Rough figures, taken from calculations and perturbed at random

monoclinic Ga₂O₃, Zn dopant on a Ga site next to a Mg dopant on a Ga site (ZnGa–MgGa); approximate HSE06; complex binding energy ((Mg_{Ga}-Zn_{Ga})′ from Mg_{Ga}′ + Zn_{Ga}×, > 0 is attractive): 0.3 eV
monoclinic HfO₂, Sr dopant on a Hf site next to a La dopant on a Hf site (SrHf–LaHf); approximate HSE06 (remark: the host may rearrange around La_Hf–Sr_Hf(-1); the host may rearrange around Sr_Hf(0)); complex binding energy ((La_{Hf}-Sr_{Hf})′ from La_{Hf}′ + Sr_{Hf}×, > 0 is attractive): 0.45 eV